Estimates, from a fitted model

# ML-estimated highest phonon frequency [wavenumbers]; ML-estimated volume per atom [Å^3]; ML-estimated bulk modulus [gigapascals]; ML-estimated formation enthalpy [eV per atom]
Ni2As2S7 (space group P1) is 470, 19.35, 32.0, -0.28
Fe2La4O9 is 690, 14.99, 127, -3.11
Er2MoAs2P2 is 390, 19.54, 113, -1.03
Na2LuCl4 is 260, 25.0, 24.2, -2.19
Na7Li5Se6 is 320, 21.6, 30.1, -1.33
Sr1.8MoPb0.2O5 (space group C2/m) is 920, 15.13, 67, -2.69
CaTe2Pb is 160, 32.9, 37.8, -1.06
SGe2(BO4)2 is 1100, 12.07, 57, -2.00
YGa(BO3)2 is 1200, 9.94, 171, -2.98
Na1.8Mo6Se5.9S0.1 is 350, 21.2, 40.6, -0.69
Ta3Br8 is 280, 26.7, 21.5, -1.03
Sc2GaAgSe2S3 is 370, 21.7, 62, -1.39
In3GaS7Hg is 390, 22.8, 57, -0.70
TmAgSe2 is 190, 24.3, 57, -1.34
SrLuAl2Si2N5O2 is 1100, 12.12, 148, -2.08
Ga7In is 200, 20.0, 55, -0.03
CaCoC2 is 1300, 12.91, 115, -0.19
AgTePb is 130, 27.6, 43.6, -0.20
Mg2GeS4 is 440, 20.5, 56, -1.19
Na3Mg4SiAs5 is 400, 23.3, 40.8, -0.64
InFeS3 is 380, 20.7, 48.7, -0.64
LiV3Ni4O12 is 900, 10.70, 126, -1.98
CeGdSeS2 is 290, 24.5, 75, -2.33
Sn3Ge is 220, 30.6, 52, 0.00